## a-Zn-Hf-Al-O (cation ratio Zn:Hf:Al = 56:27:17)
ML-r2SCAN+rVV10 results
remark: a learned potential made the glass
cation coordination number (mean): 4.8

## C10H4N2S4 (P21/c)
ML-r2SCAN + SOC results
conduction band spin splitting parameter α_c: 0.000 eV Å

## CePd4Bi4 (I4/m)
ML-r2SCAN+rVV10 results
minimum principal-axis bare plasma energy ħω_p,min: 2.6 eV

## Nd2Y4Hf3S15 (P21)
ML-r2SCAN+rVV10 results
remark: 4f levels left out
predicted E_g^dir: 1.5 eV